Machine-learning estimates, not calculations

| crystal | system | theory | result |
|---|---|---|---|
| m-O2Zr | Zr-site B neighboring Zr-site Ta | ML-predicted DFT-HSE06 | binding energy for Fermi level at the host's own trapped hole's level (positive if bound) -0.06 eV |
| ferroelectric orthorhombic HfO2 | Hf-site Ni neighboring an interstitial Cu atom | ML-estimated DFT-HSE06 | binding energy for (Ni_Hf–Cu_i)′′ from Ni_Hf′′′ + Cu_i^• (positive if bound) 1.64 eV |